{"formula": "R-3m LiPb(11-20) on R-3m GeSb2Te4(0001)", "xc": "ML-r2SCAN+rVV10 with HSE06 band edges", "remark": "this method failed a lab check", "φBn [eV]": -0.19}
{"formula": "orthorhombic SrHfO3(001) covered by cubic YP(100)", "xc": "ML-r2SCAN+rVV10 with HSE06 band edges", "remark": "this method failed a lab check", "φBn [eV]": 1.96}
{"formula": "cubic CdF2(111) covered by cubic YSb(100)", "xc": "ML-r2SCAN+rVV10 with HSE06 band edges", "remark": "this method failed a lab check", "φBn [eV]": 0.14}
{"formula": "wurtz-stannite AgCd2GaS4(010) covered by tetragonal NbP(103)", "xc": "ML-r2SCAN+rVV10 with HSE06 band edges", "remark": "this method failed a lab check", "φBn [eV]": 0.71}
{"formula": "Pnma TiSi(210) on F-43m LiAlSi(110)", "xc": "ML-r2SCAN+rVV10 with HSE06 band edges", "remark": "this method failed a lab check", "φBn [eV]": 0.09}
{"formula": "Fm-3m Al(110) on Fm-3m LiBr(100)", "xc": "ML-r2SCAN+rVV10 with HSE06 band edges", "remark": "this method failed a lab check", "φBn [eV]": 2.84}
{"formula": "cubic Co3O4(111) covered by hexagonal Re(10-10)", "xc": "ML-r2SCAN+rVV10 with HSE06 band edges", "remark": "this method failed a lab check", "φBn [eV]": 1.14}
{"formula": "P42/nmc Nb4O5(201) on P21/c Sr2B2O5(001)", "xc": "ML-r2SCAN+rVV10 with HSE06 band edges", "remark": "this method failed a lab check", "φBn [eV]": 1.68}